# Predictions of a model fitted to DFT for real and hypothetical materials

ML-r²SCAN+rVV10 gives a neutral Ag monovacancy in orthorhombic Ag2SnTeS2 (space group Imm2, no. 44) (under silver-rich conditions) a formation energy of 0.56 eV.